- P63/mmc Cd(0001) on P63/mmc AlGaO3(0001): ML-r2SCAN+rVV10 shortest distance across 2.52 Å
- Pmmn Cu3Al(100) on P42/mnm MoO2(101): ML-r2SCAN+rVV10 shortest distance across 1.84 Å
- Im-3m Li(111) on I41/amd BaCu2O2(112): ML-r2SCAN+rVV10 shortest distance across 1.82 Å
- F-43m CdSe(110) on R-3m AgScO2(01-12): ML-r2SCAN+rVV10 shortest distance across 2.29 Å
- Fm-3m ZrN(100) on P42/mnm NiF2(100): ML-r2SCAN+rVV10 shortest distance across 2.10 Å
- I4/mmm MoSi2(001) on R-3m Bi2Te3(0001): ML-r2SCAN+rVV10 shortest distance across 2.70 Å
- I4/mcm CuAl2(101) on Pnma K2SO4(001): ML-r2SCAN+rVV10 shortest distance across 1.92 Å
- Cmcm ZrSi2(001) on Fm-3m Au(111), fit 4: ML-r2SCAN+rVV10 shortest distance across 2.36 Å
- F-43m AlP(110) on P-6m2 LiPd(0001): ML-r2SCAN+rVV10 shortest distance across 2.28 Å
- I4/mcm CuAl2(110) on Cm ScAl3N4(010) [wurtzite (11-20)]: ML-r2SCAN+rVV10 shortest distance across 1.85 Å
- Pm-3m ThRh3(100) on P2/c LuTaO4(11-1): ML-r2SCAN+rVV10 shortest distance across 2.16 Å
- Pm-3m MgAg(110) on Pca21 Bi2MoO6(100): ML-r2SCAN+rVV10 shortest distance across 1.95 Å
- I4/mmm HfH2(101) on R-3c Al2O3(01-12), fit 2: ML-r2SCAN+rVV10 shortest distance across 1.92 Å
- Fd-3m ScNi2(110) on Pbcn Rh2O3(100): ML-r2SCAN+rVV10 shortest distance across 1.91 Å
- F-43m GaP(100) on I4/mcm AgAuF4(100): ML-r2SCAN+rVV10 shortest distance across 1.81 Å
- F-43m CdSe(100) on Cmcm TiSi2(010): ML-r2SCAN+rVV10 shortest distance across 2.50 Å